Rough figures, taken from calculations and perturbed at random

{"formula": "wurtzite GaN", "sg": "P63mc", "case": "B on Ga's site next to B on Ga's site", "xc": "approximate HSE06", "complex binding energy (B_{Ga}^{0} + B_{Ga}^{0} -> (B_{Ga}-B_{Ga})^{0}, > 0 is attractive) [eV]": 0.16}
{"formula": "cubic Y2O3", "sg": "Ia-3", "case": "V_{O}-N_{O} associate", "xc": "approximate HSE06", "transition level ε(+2/+4) measured from the VBM [eV]": 0.73}
{"formula": "HfZrO4", "sg": "Pc", "case": "Ti_{Hf}-Al_{Hf} associate, an ordered alloy", "xc": "approximate HSE06", "remark": "Al_Hf–Ti_Hf can rearrange into a lower defect", "complex binding energy (Al_{Hf}^{-1} + Ti_{Hf}^{-2} -> (Al_{Hf}-Ti_{Hf})^{-3}, > 0 is attractive) [eV]": -0.43}
{"formula": "wurtzite AlN", "case": "H_{i}-Ge_{Al} associate", "xc": "approximate HSE06", "complex binding energy (neutral pair from neutral constituents, > 0 is attractive) [eV]": 3.47}
{"formula": "corundum (Al2O3)", "case": "Si_{Al}-Si_{Al} associate", "xc": "approximate HSE06", "complex binding energy (Si_{Al}^{+1} + Si_{Al}^{+1} -> (Si_{Al}-Si_{Al})^{+2}, > 0 is attractive) [eV]": -0.17}
{"formula": "4H-SiC", "case": "F_{C}-Al_{Si} associate", "xc": "approximate HSE06", "complex binding energy (n-type limit, E_F = E_c, > 0 is attractive) [eV]": 0.87}
{"formula": "sinoite (Si2N2O)", "case": "V_{N}-B_{Si} associate", "xc": "approximate HSE06", "remark": "B_Si–v_N can rearrange into a lower defect; v_N(0) can rearrange into a lower defect; v_N can rearrange into a lower defect", "complex binding energy (neutral pair from neutral constituents, > 0 is attractive) [eV]": 5.17}
{"formula": "monoclinic HfO2", "case": "vacancy-mediated tin diffusion on the hafnium sublattice, 4- charge state", "xc": "approximate r2SCAN", "migration energy barrier along the [0 0 1] direction [eV]": 2.78}